Machine-learning estimates, not calculations

P4/nmm Ta2Se(001) on P2/c ScTaO4(110)
functional: estimated r2SCAN+rVV10
remark: this method failed a lab check: work of separation
separation work: 0.34 J m⁻²

Si(110) covered by Ti(0001)
functional: estimated r2SCAN+rVV10
remark: this method failed a lab check: work of separation
separation work: 3.94 J m⁻²

GaP(100) covered by tetragonal YSi$_{2}$(001)
functional: estimated r2SCAN+rVV10
remark: this method failed a lab check: work of separation
separation work: 2.36 J m⁻²

K$_{2}$PtS$_{2}$(011) covered by Pd$_{4}$Se(100)
functional: estimated r2SCAN+rVV10
remark: this method failed a lab check: work of separation
separation work: 1.18 J m⁻²

Sc$_{2}$C(0001) covered by Nb$_{3}$B$_{4}$(101)
functional: estimated r2SCAN+rVV10
separation work: 3.37 J m⁻²

R-3m Ca2PI(0001) on P42/nmc HfO2(001)
functional: estimated r2SCAN+rVV10
separation work: 0.19 J m⁻²

SrF$_{2}$(110) covered by cubic CuI(110)
functional: estimated r2SCAN+rVV10
separation work: 0.36 J m⁻²

Pd(100) covered by ScGe$_{2}$(021)
functional: estimated r2SCAN+rVV10
separation work: 3.74 J m⁻²

trigonal Si$_{3}$N$_{4}$(10$\bar{1}$0) covered by AlInP$_{2}$(100) [zincblende (110)]
functional: estimated r2SCAN+rVV10
separation work: 2.14 J m⁻²

Y$_{2}$BiO$_{2}$(101) covered by Mo$_{2}$GaC(0001)
functional: estimated r2SCAN+rVV10
separation work: 2.24 J m⁻²

Rb$_{2}$CaH$_{4}$(001) covered by TaB(001)
functional: estimated r2SCAN+rVV10
remark: this method failed a lab check: work of separation
separation work: 1.1 J m⁻²

InS(010) covered by WSi$_{2}$(110)
functional: estimated r2SCAN+rVV10
remark: this method failed a lab check: work of separation
separation work: 1.62 J m⁻²

P63/mmc Mg(0001) on Pm-3m TmTl(111)
functional: estimated r2SCAN+rVV10
separation work: 1.54 J m⁻²

hexagonal La(0001) covered by Cr$_{3}$C(001)
functional: estimated r2SCAN+rVV10
separation work: 3.2 J m⁻²

TiO$_{2}$(101) [I4$_{1}$/amd] covered by HfTe$_{2}$(0001)
functional: estimated r2SCAN+rVV10
remark: this method failed a lab check: work of separation
separation work: 0.3 J m⁻²

HfC(100) covered by Nb$_{2}$C(100)
functional: estimated r2SCAN+rVV10
separation work: 2.55 J m⁻²

Ho(10$\bar{1}$0) covered by V(111)
functional: estimated r2SCAN+rVV10
separation work: 3.31 J m⁻²

SnO$_{2}$(100) covered by LaTe(100)
functional: estimated r2SCAN+rVV10
remark: this method failed a lab check: work of separation
separation work: 2.6 J m⁻²

MnTe(10$\bar{1}$2) covered by LaCuOS(101)
functional: estimated r2SCAN+rVV10
separation work: 1.35 J m⁻²

K$_{2}$MgH$_{4}$(001) covered by Cu(100)
functional: estimated r2SCAN+rVV10
remark: this method failed a lab check: work of separation
separation work: 0.67 J m⁻²

P4/mmm TiAl(001) on C2221 BaNb2O6(021)
functional: estimated r2SCAN+rVV10
remark: this method failed a lab check: work of separation
separation work: 1.41 J m⁻²

LaSn$_{3}$(100) covered by Cu(100)
functional: estimated r2SCAN+rVV10
separation work: 2.24 J m⁻²

Immm V3B4(110) on P4mm BaTiO3(100)
functional: estimated r2SCAN+rVV10
remark: this method failed a lab check: work of separation
separation work: 2.25 J m⁻²

bcc W(100) covered by Ti$_{2}$AlC(0001)
functional: estimated r2SCAN+rVV10
separation work: 4.76 J m⁻²

Cu$_{2}$WS$_{4}$(001) covered by Nb$_{5}$N$_{6}$(10$\bar{1}$0)
functional: estimated r2SCAN+rVV10
remark: this method failed a lab check: work of separation
separation work: 1.41 J m⁻²

PdCu$_{3}$(100) covered by TmTl(111)
functional: estimated r2SCAN+rVV10
separation work: 2.84 J m⁻²

Nb$_{2}$Se$_{3}$(10$\bar{1}$) covered by PdCoO$_{2}$(01$\bar{1}$5)
functional: estimated r2SCAN+rVV10
separation work: 1.32 J m⁻²

Fm-3m Rh(110) on Pm-3n W(100)
functional: estimated r2SCAN+rVV10
separation work: 5.89 J m⁻²

Ti(10$\bar{1}$0) covered by TaN(10$\bar{1}$0) [P$\bar{6}$2m]
functional: estimated r2SCAN+rVV10
separation work: 5.68 J m⁻²

BaZnF$_{4}$(010) covered by VN(100)
functional: estimated r2SCAN+rVV10
remark: this method failed a lab check: work of separation
separation work: 0.7 J m⁻²

Ho(10$\bar{1}$0) covered by Mo$_{3}$B$_{2}$(100)
functional: estimated r2SCAN+rVV10
separation work: 4.1 J m⁻²

Nb(110) covered by LaPt$_{2}$(111)
functional: estimated r2SCAN+rVV10
separation work: 3.23 J m⁻²